Calculated results with some random noise added

Calculations on Pd migration by the interstitial mechanism in LiTaO3 (R3c) (rhombohedral, charge +2, unpaired electrons: 2) with approximate DFT-HSE06 (remark: If the spin changes on the way, to 0 unpaired electrons, the barrier in r2SCAN could be as low as 1.75 eV; If the spin changes on the way, to 0 unpaired electrons, the barrier in HSE06 could be as low as 1.71 eV) yield a migration barrier (in all three dimensions) of 1.64 eV.
Calculations on Ru migration by the interstitial mechanism in Al2O3 (C2/m) (θ-phase, charge +1, unpaired electrons: 1) with approximate DFT-r2SCAN yield a migration barrier (along [0 1 0]) of 0.26 eV.
With approximate DFT-r2SCAN, we obtain for Ta migration by the interstitial mechanism in HfO2 (P21/c) (monoclinic, charge +5) a migration barrier (along [1 0 1]) of 2.58 eV.
With approximate DFT-r2SCAN, we obtain for Ar hopping between interstitial positions in zinc blende SZn (F$\bar{4}$3m, no. 216) (charge state 0) (remark: The lowest form's or the saddle's largest moves, in the smaller cell and then in HSE06, add up to over 0.8 Å, so HSE06's value is less sure) a migration barrier (in all three dimensions) of 0.11 eV.
With approximate DFT-r2SCAN, we obtain for diffusion of Ti-site Ta via Ti vacancies in rutile O$_2$Ti (P4$_2$/mnm, no. 136) (charge state -3) a migration barrier (along [0 0 1]) of 2.32 eV.
With approximate DFT-r2SCAN, we obtain for diffusion of B-site Be via B vacancies in zinc blende AsB (F$\bar{4}$3m, no. 216) (charge state -4) (remark: The guest and the vacancy have formal charges of one sign, so they may repel, and be kept together only by the definition; In r2SCAN a form with the empty site further from the guest, or the host further rearranged, lies up to 0.3 eV below the lowest compact form; The r2SCAN search in 216 sites also met a path whose top is at only about 3.1 eV) a migration barrier (in all three dimensions) of 3.43 eV.
With approximate DFT-HSE06, we obtain for Si hopping between interstitial positions in rhombohedral AlLaO$_3$ (R$\bar{3}$c, no. 167) (charge state 0) (remark: r2SCAN's barrier changed by -0.34 eV from the smaller supercell to the larger, so it may not be converged in the cell's size) a migration barrier (in all three dimensions) of 1.11 eV.
With approximate DFT-r2SCAN, we obtain for He hopping between interstitial positions in 3C-CSi (F$\bar{4}$3m, no. 216) (charge state 0) a migration barrier (in all three dimensions) of 1.18 eV.